## monoclinic lithium nitridoborate, substitutional cobalt on the lithium site
ML-HSE06 results
remark: further charges may be stable
(+1/0) CTL above the VBM: 2.80 eV

## Ag3(AsF6)F2 [C222, No. 21]
ML-r2SCAN+rVV10 results
predicted band gap: 1.58 eV

## β-Al0.5In0.25Ga1.25O3/β-In0.25Al0.75GaO3 interface on a (010) β-Al1.5Ga0.5O3 substrate
an ML model of a dielectric-dependent hybrid+SOC results
remark: this method failed a lab check
Ec(β-Al0.75In0.25GaO3) - Ec(β-Al0.5In0.25Ga1.25O3): 0.32 eV

## silver containing dissolved zinc at 850 kelvin
ML-r²SCAN results
free energy of grain boundary segregation: -0.14 eV

## Ba6Y2W3O18 [R-3m, No. 166]
ML-r²SCAN results
CBM effective mass: 1.61 m_e

## ZnInAsTe [R3m, No. 160], (0001) slab, from the bulk band edges
ML-HSE06 results
VBM depth below vacuum: 5.30 eV

## KNb0.25Ta0.75O3/CaZrO3 interface on a (001) SrHfO3 substrate
an ML model of a dielectric-dependent hybrid+SOC results
remark: this method failed a lab check
Ev(KTa0.75Nb0.25O3) - Ev(CaZrO3): 0.55 eV

## Ni3Cu [Cmmm, No. 65], neutral copper vacancy, Cu-rich limit
ML-r²SCAN results
energy of formation: 1.52 eV

## Sr6Cu3Se6I2Cl4O18 [Cc, No. 9]
ML-r2SCAN+U results
remark: without LO-TO splitting
top zone-centre optical mode: 816 cm^-1

## BaSb2Se4 [P21/c, No. 14]
ML-r2SCAN+rVV10 results
hole eff. mass: 1.16 m_e

## Ca4As2Se [Cc], neutral Se vacancy, Se-rich
ML-r2SCAN+rVV10 results
energy of formation: 5.08 eV

## melt-quenched amorphous Hf0.7Si0.16La0.14O1.93
ML-r²SCAN results
remark: a learned potential made the glass
static dielectric constant ε0: 17.0

## ErSb on O-terminated diamond(110)
ML-r²SCAN results
interfacial energy: -2.53 J m-2

## melt-quenched amorphous Si0.64Ti0.26Sc0.1OxNy (N/(N+O) = 0.3)
ML-r²SCAN results
remark: a learned potential made the glass
form. energy: -2.39 eV atom⁻¹

## Ba6PoSe8 [Fm-3m, No. 225]
ML-r²SCAN results
predicted band gap: 2.29 eV

## lithium metaaluminate (LiAlO2) [I-42d, No. 122]
ML-r²SCAN results
hole eff. mass: 3.4 m_e

## ScCo–Si(110) interface, with Ti segregated at the interface
ML-r²SCAN results
interfacial energy: -0.31 J m-2

## β-Ta2N(10-10) on a pyrochlore La2Zr2O7(110) substrate
ML-r2SCAN+rVV10 with HSE06 band edges results
remark: this method failed a lab check
Schottky barrier Φn: 1.43 eV

## Ge4As2Te7 [R-3m], (01-18) surface, from the bulk band edges
ML-HSE06 results
VBM depth below vacuum: 4.31 eV

## NdRhTi [C2/m, No. 12], (11-2) slab
ML-r²SCAN results
electron work function: 3.39 eV

## Ta6Ni16Au7 [Fm-3m]
ML-r²SCAN results
mean linear CTE at 300 K: 10.3 ppm/°C

## Sc3CoC4–ZnS(001) interface
ML-r2SCAN with HSE06 band edges results
remark: this method failed a lab check
Schottky barrier Φn: 0.77 eV

## NaAgGeSe2S [P1, No. 1]
ML-r²SCAN results
predicted band gap: 1.40 eV

## LaRh2Ga3 [Cmcm, No. 63]
ML-r²SCAN results
plasma energy: 3.77 eV